Estimated by a model fitted to DFT

Compound	Case	Method	Remark	Result
cubic Y<sub>2</sub>O<sub>3</sub>	P<sub>O</sub>-Si<sub>Y</sub>	ML-estimated HSE06	shallow levels aren't counted	transition level above valence band (0/-2) 5.01 eV
zinc-blende AlAs	F<sub>As</sub>-Sn<sub>Al</sub>	estimated HSE06	-	binding energy (positive if they attract) (F_As(+2) + Sn_Al(+1) → F_As–Sn_Al(+3)) -0.66 eV